According to ML-r²SCAN+rVV10 with HSE06 band edges, post-perovskite CaPtO3(110) deposited on cubic Sc2O3(110) has an Ev(CaPtO3) - Ev(Sc2O3) of 1.21 eV. At the ML-r²SCAN+rVV10 with HSE06 band edges level, P-3m1 BaMg2Sb2(10-11) on R-3m Ba3V2O8(01-12) shows an Ev(BaMg2Sb2) - Ev(Ba3V2O8) of 4.28 eV. According to ML-r²SCAN+rVV10 with HSE06 band edges, monoclinic AlNbO4(110) deposited on orthorhombic Sr2SnS4(010), fit 2 has an Ev(AlNbO4) - Ev(Sr2SnS4) of -2.06 eV. At the ML-r²SCAN+rVV10 with HSE06 band edges level, F-43m GaP(110) on Fm-3m CsF(100) shows an Ev(GaP) - Ev(CsF) of 1.83 eV. At the ML-r²SCAN+rVV10 with HSE06 band edges level, rhombohedral KLaS2(10-14) deposited on orthorhombic MgB4(001), fit 3 shows an Ev(KLaS2) - Ev(MgB4) of -2.54 eV. According to ML-r²SCAN+rVV10 with HSE06 band edges, P63/mmc MoSe2(0001) on Pca21 ZrO2(100) has an Ev(MoSe2) - Ev(ZrO2) of 2.85 eV. According to ML-r²SCAN+rVV10 with HSE06 band edges, wurtzite-stannite Cu2MgSiS4(010) deposited on cubic Si(100), fit 2 has an Ev(Cu2MgSiS4) - Ev(Si) of -1.01 eV. According to ML-r²SCAN+rVV10 with HSE06 band edges, cubic RbAu(110) deposited on GeSe2(01-11) (P3221) has an Ev(RbAu) - Ev(GeSe2) of 1.42 eV. According to ML-r²SCAN+rVV10 with HSE06 band edges, tetragonal AgGaS2(101) deposited on orthorhombic MgGeN2(100) has an Ev(AgGaS2) - Ev(MgGeN2) of 0.85 eV. At the ML-r²SCAN+rVV10 with HSE06 band edges level, tetragonal Sr3SiO5(110) deposited on hexagonal AlN(10-10) shows an Ev(Sr3SiO5) - Ev(AlN) of 0.35 eV. According to ML-r²SCAN+rVV10 with HSE06 band edges, tetragonal WO3(001) deposited on rhombohedral GeSb2Te4(0001) has an Ev(WO3) - Ev(GeSb2Te4) of -2.42 eV. According to ML-r²SCAN+rVV10 with HSE06 band edges, P21/m TiS3(001) on I4/mmm Ba2ZrO4(110) has an Ev(TiS3) - Ev(Ba2ZrO4) of 0.54 eV. According to ML-r²SCAN+rVV10 with HSE06 band edges, α-Ge3N4(10-10) deposited on cubic AgCl(100) has an Ev(Ge3N4) - Ev(AgCl) of -0.43 eV. At the ML-r²SCAN+rVV10 with HSE06 band edges level, cubic AgBr(110) deposited on tetragonal CuGaTe2(110) shows an Ev(AgBr) - Ev(CuGaTe2) of -1.19 eV. At the ML-r²SCAN+rVV10 with HSE06 band edges level, orthorhombic AlGaN2(100) [wurtzite (11-20)] deposited on tetragonal GeO2(110) shows an Ev(AlGaN2) - Ev(GeO2) of 1.52 eV. According to ML-r²SCAN+rVV10 with HSE06 band edges, zircon-type TaBO4(110) deposited on chalcopyrite MgGeAs2(001) has an Ev(TaBO4) - Ev(MgGeAs2) of -3.83 eV. According to ML-r²SCAN+rVV10 with HSE06 band edges, orthorhombic CaSO4(001) deposited on rhombohedral Bi2Te2Se(0001) has an Ev(CaSO4) - Ev(Bi2Te2Se) of -3.06 eV. According to ML-r²SCAN+rVV10 with HSE06 band edges, P63/mmc MoSe2(0001) on R-3c Ba3W2O9(11-23), fit 3 has an Ev(MoSe2) - Ev(Ba3W2O9) of 2.11 eV. According to ML-r²SCAN+rVV10 with HSE06 band edges, I-43d Sc4C3(110) on R-3m KTbS2(10-14) (remark: 4f levels left out) has an Ev(Sc4C3) - Ev(KTbS2) of 2.71 eV. According to ML-r²SCAN+rVV10 with HSE06 band edges, rhombohedral SbI3(0001) deposited on 4H SiC(0001)A has an Ev(SbI3) - Ev(SiC) of 0.30 eV. According to ML-r²SCAN+rVV10 with HSE06 band edges, C-type Dy2O3(110) deposited on hexagonal MoTe2(0001) (remark: 4f levels left out) has an Ev(Dy2O3) - Ev(MoTe2) of -1.12 eV. At the ML-r²SCAN+rVV10 with HSE06 band edges level, cubic TiNiSn(110) deposited on tetragonal XeF2(101) shows an Ev(TiNiSn) - Ev(XeF2) of 1.89 eV. According to ML-r²SCAN+rVV10 with HSE06 band edges, Fd-3m Si(100) on Pm-3m BaSnO3(100) has an Ev(Si) - Ev(BaSnO3) of 2.75 eV. At the ML-r²SCAN+rVV10 with HSE06 band edges level, orthorhombic Ag2BaSnSe4(001) deposited on tetragonal SnO2(100) shows an Ev(Ag2BaSnSe4) - Ev(SnO2) of 3.40 eV.